Estimates only: a machine-learned model predicted what each named method would give, and no value below is a calculation or measurement. Some random noise has been added.

Going by ML-predicted HSE06, the full dissociation energy (cost of separating the cluster into a vacancy and individual dopants, all neutral) for the dopant-decorated vacancy B2As2V in Si should be 5.0 eV.
We consider the nearest-neighbour pair of Mn on the Ge sublattice and the Zn interstitial in germanium, for which the ML-predicted HSE06 binding energy (drop in energy from two distant neutral defects to one neutral pair) is 1.9 eV.
The value we adopt for the ML-predicted HSE06 pair binding energy of a pair of adjacent defects in SiGe comprising substitutional Sb on the Si site and As at a site normally held by Si (remark: all defects neutral) is 0.4 eV.
ML-predicted HSE06 predicts the neutral-pair binding energy for SiGe (F-43m) with substitutional Pt on the Si site sitting right next to F substituting for Si to be 1.1 eV.
ML-predicted HSE06 | the B_Ge substitutional defect paired with Fe occupying one Ge site at nearest-neighbour distance in SiGe | binding energy (cost of moving the two defects far apart, all species neutral) | 0.0 eV
If you need the neutral-state binding energy for Cl at a site normally held by Ge and Cr at a site normally held by Ge on neighbouring sites in germanium, ML-predicted HSE06 gives 2.0 eV.
Evaluating the defect binding energy (pair and separate parts all uncharged, positive means bound) for In on the Ge sublattice and a single Au atom replacing Ge side by side in Ge (Fd-3m) with ML-predicted HSE06 gives about 0.58 eV.
Modelling the defect in silicon made by adding one Cl atom in an interstitial position to a complex of one vacancy and three Zn on adjoining lattice sites with ML-predicted HSE06, one finds that the trap binding energy (last interstitial only, all species neutral, positive if trapped) is about 5.28 eV.
The ML-predicted HSE06 functional places the binding energy (neutral pair relative to its separate neutral parts, positive if bound) for the nearest-neighbour pair of Ag occupying one Ge site and an interstitial Nb atom in Ge at 2.2 eV.
Entry for the Cl_i defect and the Zn-on-Si substitution in adjacent positions in the silicon lattice: ML-predicted HSE06 pairing energy (isolated neutral defects minus neutral pair, positive if bound) = about 1.6 eV.
